Machine-learning estimates, not calculations

| Crystal | Symmetry | Case | Method | Result |
|---|---|---|---|---|
| sinoite (disilicon dinitride oxide) | - | P<sub>Si</sub>-La<sub>Si</sub> | ML-predicted HSE06 hybrid DFT | complex binding energy (neutral pair from neutral constituents, positive means attraction) 5.08 eV |
| rutile SnO2 | P42/mnm | Ga on Sn's site next to interstitial Cu | ML-HSE06 hybrid DFT | complex binding energy (Ga<sub>Sn</sub><sup>0</sup> + Cu<sub>i</sub><sup>2+</sup> → (Ga<sub>Sn</sub>–Cu<sub>i</sub>)<sup>2+</sup>, positive means attraction) 1.4 eV |
| m-hafnia | - | Li<sub>i</sub>-Nb<sub>Hf</sub> | surrogate HSE06 hybrid DFT | complex binding energy (Nb<sub>Hf</sub><sup>1-</sup> + Li<sub>i</sub><sup>1+</sup> → (Nb<sub>Hf</sub>–Li<sub>i</sub>)<sup>0</sup>, positive means attraction) 0.54 eV |
| zinc-blende ZnS | F-43m | F on S's site next to Sn on Zn's site | ML-predicted HSE06 hybrid DFT | complex binding energy (F<sub>S</sub><sup>1+</sup> + Sn<sub>Zn</sub><sup>0</sup> → (F<sub>S</sub>–Sn<sub>Zn</sub>)<sup>1+</sup>, positive means attraction) 1.26 eV |
| cubic yttria | Ia-3, #206 | N<sub>i</sub>-F<sub>O</sub> | ML-estimated HSE06 hybrid DFT | complex binding energy (F<sub>O</sub><sup>1+</sup> + N<sub>i</sub><sup>2+</sup> → (F<sub>O</sub>–N<sub>i</sub>)<sup>3+</sup>, positive means attraction) -0.44 eV |
| baddeleyite (zirconium dioxide) | - | V<sub>Zr</sub>-P<sub>O</sub> | ML-predicted HSE06 hybrid DFT | complex binding energy (P<sub>O</sub><sup>1-</sup> + V<sub>Zr</sub><sup>4-</sup> → (P<sub>O</sub>–V<sub>Zr</sub>)<sup>5-</sup>, positive means attraction) 0.09 eV |
| molybdenite (molybdenum disulphide) | P6<sub>3</sub>/mmc, #194 | V<sub>Mo</sub>-Nb<sub>Mo</sub> | ML-predicted HSE06 hybrid DFT | complex binding energy (Nb<sub>Mo</sub><sup>1-</sup> + V<sub>Mo</sub><sup>2-</sup> → (Nb<sub>Mo</sub>–V<sub>Mo</sub>)<sup>3-</sup>, positive means attraction) -0.64 eV |
| 4H-silicon carbide | - | Sn<sub>Si</sub>-S<sub>Si</sub> | surrogate HSE06 hybrid DFT | complex binding energy (Fermi level at the valence band maximum, positive means attraction) 0.05 eV |
| IGZO | P2/m, #10 | Ga<sub>Zn</sub>-B<sub>Ga</sub>, ordered alloy | estimated HSE06 hybrid DFT | complex binding energy (B<sub>Ga</sub><sup>0</sup> + Ga<sub>Zn</sub><sup>1+</sup> → (B<sub>Ga</sub>–Ga<sub>Zn</sub>)<sup>1+</sup>, positive means attraction) 0.14 eV |
| monoclinic gallium(III) oxide | - | Ga<sub>i</sub>-B<sub>Ga</sub> | ML-predicted HSE06 hybrid DFT | complex binding energy (Fermi level at the conduction band minimum, positive means attraction) 1.97 eV |
| wurtzite aluminum nitride | - | Hf<sub>Al</sub>-Fe<sub>Al</sub> | ML-estimated HSE06 hybrid DFT | complex binding energy (neutral pair from neutral constituents, positive means attraction) 2.41 eV |
| wurtzite zinc oxide | - | Cu<sub>i</sub>-Al<sub>Zn</sub> | ML-estimated HSE06 hybrid DFT | complex binding energy (Fermi level at the conduction band minimum, positive means attraction) -0.55 eV |
| diamond cubic silicon | - | Na<sub>i</sub>-Cl<sub>i</sub> | ML-estimated HSE06 hybrid DFT | complex binding energy (Fermi level at the conduction band minimum, positive means attraction) 0.6 eV |
| wurtzite GaN | P63mc | interstitial Be next to interstitial N | estimated HSE06 hybrid DFT | complex binding energy (Be<sub>i</sub><sup>2+</sup> + N<sub>i</sub><sup>0</sup> → (Be<sub>i</sub>–N<sub>i</sub>)<sup>2+</sup>, positive means attraction) 1.01 eV |
| zinc-blende ZnSe | F-43m | Cl on Se's site next to interstitial Cu | ML-predicted HSE06 hybrid DFT | complex binding energy (Cl<sub>Se</sub><sup>1+</sup> + Cu<sub>i</sub><sup>1-</sup> → (Cl<sub>Se</sub>–Cu<sub>i</sub>)<sup>0</sup>, positive means attraction) 0.78 eV |
| rutile titanium dioxide | P4<sub>2</sub>/mnm, #136 | Sn<sub>Ti</sub>-Ca<sub>Ti</sub> | ML-HSE06 hybrid DFT | complex binding energy (Fermi level at the host's own trapped hole's level, positive means attraction) 0.04 eV |
| zircon-type ZrSiO<sub>4</sub> | - | Na<sub>Zr</sub>-Lu<sub>Si</sub> | ML-HSE06 hybrid DFT | complex binding energy (Fermi level at the valence band maximum, positive means attraction) 1.25 eV |
| rutile germania | P4<sub>2</sub>/mnm, #136 | V<sub>Ge</sub>-Cd<sub>Ge</sub> | estimated HSE06 hybrid DFT | complex binding energy (Cd<sub>Ge</sub><sup>0</sup> + V<sub>Ge</sub><sup>0</sup> → (Cd<sub>Ge</sub>–V<sub>Ge</sub>)<sup>0</sup>, positive means attraction) 1.96 eV |
| cubic gallium phosphide | - | H<sub>i</sub>-Y<sub>Ga</sub> | ML-HSE06 hybrid DFT | complex binding energy (Fermi level at the valence band maximum, positive means attraction) 0.41 eV |
| zincblende gallium arsenide | F-43m, #216 | S<sub>As</sub>-Li<sub>Ga</sub> | ML-HSE06 hybrid DFT | complex binding energy (Fermi level in the middle of the gap, positive means attraction) 1.18 eV |
| θ-aluminum oxide | C2/m, #12 | F<sub>O</sub>-Be<sub>Al</sub> | estimated HSE06 hybrid DFT | complex binding energy (Fermi level at the conduction band minimum, positive means attraction) 0.28 eV |
| cubic indium(III) oxide | - | Si<sub>In</sub>-Ca<sub>In</sub> | estimated HSE06 hybrid DFT | complex binding energy (Ca<sub>In</sub><sup>0</sup> + Si<sub>In</sub><sup>1+</sup> → (Ca<sub>In</sub>–Si<sub>In</sub>)<sup>1+</sup>, positive means attraction) 0.76 eV |
| α-quartz SiO2 | P3221 | Ga on O's site next to Zr on Si's site | surrogate HSE06 hybrid DFT | complex binding energy (Fermi level in the middle of the gap, positive means attraction) 0.8 eV |
| zincblende Si<sub>0.5</sub>Ge<sub>0.5</sub> | F-43m, #216 | O<sub>i</sub>-Mn<sub>i</sub>, ordered alloy | surrogate HSE06 hybrid DFT | complex binding energy (Fermi level at the conduction band minimum, positive means attraction) 0.48 eV |
| ordered Hf<sub>0.5</sub>Zr<sub>0.5</sub>O<sub>2</sub> | Pc, #7 | Y<sub>Hf</sub>-As<sub>Zr</sub>, ordered alloy | ML-HSE06 hybrid DFT | complex binding energy (As<sub>Zr</sub><sup>1+</sup> + Y<sub>Hf</sub><sup>1-</sup> → (As<sub>Zr</sub>–Y<sub>Hf</sub>)<sup>0</sup>, positive means attraction) 0.42 eV |
| tetragonal SrTiO3 | I4/mcm | Sb on Ti's site next to interstitial vanadium (V, which isn't a vacancy) | surrogate HSE06 hybrid DFT | complex binding energy (Sb<sub>Ti</sub><sup>1+</sup> + vanadium<sub>i</sub><sup>1+</sup> → (Sb<sub>Ti</sub>–vanadium<sub>i</sub>)<sup>2+</sup>, positive means attraction) -0.01 eV |
| ZB indium phosphide | - | Y<sub>In</sub>-Mg<sub>In</sub> | ML-estimated HSE06 hybrid DFT | complex binding energy (neutral pair from neutral constituents, positive means attraction) 0 eV |
| A-type lanthana | - | C<sub>La</sub>-As<sub>O</sub> | surrogate HSE06 hybrid DFT | complex binding energy (As<sub>O</sub><sup>3+</sup> + C<sub>La</sub><sup>1+</sup> → (As<sub>O</sub>–C<sub>La</sub>)<sup>4+</sup>, positive means attraction) 2.46 eV |
| copper(I) oxide | Pn-3m, #224 | Be<sub>i</sub>-Ta<sub>Cu</sub> | ML-predicted HSE06 hybrid DFT | complex binding energy (Ta<sub>Cu</sub><sup>2+</sup> + Be<sub>i</sub><sup>1+</sup> → (Ta<sub>Cu</sub>–Be<sub>i</sub>)<sup>3+</sup>, positive means attraction) -1.14 eV |
| rocksalt magnesium oxide | - | H<sub>i</sub>-C<sub>O</sub> | ML-estimated HSE06 hybrid DFT | complex binding energy (C<sub>O</sub><sup>1-</sup> + H<sub>i</sub><sup>1+</sup> → (C<sub>O</sub>–H<sub>i</sub>)<sup>0</sup>, positive means attraction) 2.61 eV |
| zinc-blende CdTe | F-43m | In on Cd's site next to Si on Cd's site | ML-HSE06 hybrid DFT | complex binding energy (neutral pair from neutral constituents, positive means attraction) 0.23 eV |